Machine-learning estimates, not calculations

| Crystal | Symmetry | System | Functional | Result |
|---|---|---|---|---|
| diamond cubic Si | - | interstitial Cu next to interstitial Cu | estimated HSE06 | stabilization energy of the pair in Cu_i(0) + Cu_i(+1) → Cu_i–Cu_i(+1) 0.27 eV |
| 3C-SiC | F-43m | complex of Ca on the C site and an O atom occupying a C site | estimated HSE06 | association energy for Ca_C(-1) + O_C(+2) → Ca_C–O_C(+1) 2.17 eV |
| w-AlN | - | As replacing a N atom next to a Ga_Al substitution | surrogate HSE06 | association energy for As_N(+2) + Ga_Al(0) → As_N–Ga_Al(+2) 0.29 eV |
| wurtzite GaN | P63mc | complex of an Al_Ga substitution and a Ba atom occupying a Ga site | estimated HSE06 | binding energy of the pair in charge state +1 0.22 eV |
| θ-Al2O3 | - | one Cd atom in place of a host Al atom as a nearest neighbour of substitutional Hf on the Al site | estimated HSE06 | neutral-state association energy 5.33 eV |
| polar orthorhombic HfO2 | - | Y on Hf's site next to interstitial Cr | ML-estimated HSE06 | binding energy (positive if they attract) (Y_Hf(-1) + Cr_i(-2) → Y_Hf–Cr_i(-3)) 0 eV |
| Hf0.5Zr0.5O2 in hafnia's polar orthorhombic form, with Hf and Zr in alternate (001) planes | - | vacant Zr site and Y occupying one Zr site on neighbouring sites | estimated HSE06 | energy lowering upon pairing, Y_Zr(-1) + v_Zr(0) → Y_Zr–v_Zr(-1) 0.38 eV |
| rutile TiO2 | - | F_O-Sn_Ti pair | estimated HSE06 | energy lowering upon pairing, F_O(0) + Sn_Ti(0) → F_O–Sn_Ti(0) -0.01 eV |
| quartz (SiO2) | P3221 | complex of a F_O substitution and a K_i interstitial | surrogate HSE06 | binding energy for F_O(+1) + K_i(+1) → F_O–K_i(+2) -0.86 eV |